Surrogate-model predictions

Within estimated HSE06, the Te interstitial in the 0 charge state in TiO2 (P42/mnm) (rutile) is found to have a migration barrier of 1.18 eV.
Interstitially diffusing Mn in the +2 charge state in α-Al2O3 was studied in ML-r2SCAN, where its migration barrier equals 3.51 eV.
Within ML-predicted r2SCAN, the +1 state of Fe on the Mg site paired with a Mg vacancy in MgO (rock-salt) is found to have a kinetic barrier to long-range diffusion of 2.91 eV.
Vacancy-assisted Ni on Si sites (with V_Si) in CoSi2 (Fm-3m) (fluorite-type) was studied in ML-estimated r2SCAN, where its rate-limiting migration barrier equals 1.74 eV.